Estimated by a model fitted to DFT

ferroelectric orthorhombic HfO2, Be_Hf-Si_Hf associate
functional: ML-HSE06 hybrid DFT
binding energy (positive if they attract) (Be_Hf(0) + Si_Hf(0) → Be_Hf–Si_Hf(0)): 1.35 eV

diamond cubic Si, Ba_Si-Na_i associate
functional: ML-predicted HSE06 hybrid DFT
binding energy (positive if they attract) (Ba_Si(+1) + Na_i(+1) → Ba_Si–Na_i(+2)): 0.27 eV

α-quartz GeO2 [P3121], Ta on Ge's site next to Ti on Ge's site
functional: ML-HSE06 hybrid DFT
binding energy (positive if they attract) (Ta_Ge(0) + Ti_Ge(0) → Ta_Ge–Ti_Ge(0)): 0.23 eV

zinc-blende GaAs [F-43m], Be on Ga's site next to F on As's site
functional: ML-HSE06 hybrid DFT
binding energy (positive if they attract) (Be_Ga(-1) + F_As(+2) → Be_Ga–F_As(+1)): 1 eV

monoclinic ZrO2 [P21/c], Ga_O-W_Zr associate
functional: estimated HSE06 hybrid DFT
binding energy (positive if they attract) (Ga_O(-1) + W_Zr(+1) → Ga_O–W_Zr(0)): 1.65 eV

4H-SiC [P63mc], Al_Si-Pt_C associate
functional: surrogate HSE06 hybrid DFT
remark: shallow levels aren't counted
transition level above valence band (+1/0): 1.27 eV

α-quartz SiO2, Ca_Si-N_O associate
functional: ML-HSE06 hybrid DFT
remark: shallow levels aren't counted
transition level above valence band (-1/-2): 4.86 eV

c-BN, F_N-P_B associate
functional: ML-predicted HSE06 hybrid DFT
remark: shallow levels aren't counted
transition level below conduction band (-1/-2): 0.27 eV

θ-Al2O3, N_i migration, charge state +3
functional: ML-predicted HSE06 hybrid DFT
migration barrier: 1.08 eV

wurtzite GaN, W_Ga-Be_i associate
functional: ML-predicted HSE06 hybrid DFT
binding energy (positive if they attract) (between neutral defects): 1.16 eV

hafnium zirconium oxide HfZrO4 [Pc], F_O-Ge_Zr associate, an ordered alloy
functional: ML-predicted HSE06 hybrid DFT
binding energy (positive if they attract) (F_O(+1) + Ge_Zr(0) → F_O–Ge_Zr(+1)): 0.29 eV

Si2N2O [Cmc21], Y on Si's site next to Y on Si's site
functional: ML-estimated HSE06 hybrid DFT
binding energy (positive if they attract) (between neutral defects): 0.74 eV

β-Ga2O3 [C2/m], Br on O's site next to Hf on Ga's site
functional: estimated HSE06 hybrid DFT
binding energy (positive if they attract) (Br_O(+1) + Hf_Ga(+1) → Br_O–Hf_Ga(+2)): -0.82 eV

bixbyite In2O3 [Ia-3], Be_In-Lu_In associate
functional: estimated HSE06 hybrid DFT
binding energy (positive if they attract) (Fermi level at the host's own trapped hole's level): 0.29 eV

C-type Y2O3, Ca_Y-In_Y associate
functional: ML-predicted HSE06 hybrid DFT
remark: shallow levels aren't counted
transition level below conduction band (-1/-2): 0.15 eV

BeO [P63mc], Sc migration by the interstitial mechanism, wurtzite, charge +1
functional: estimated HSE06 hybrid DFT
migration barrier: 1.18 eV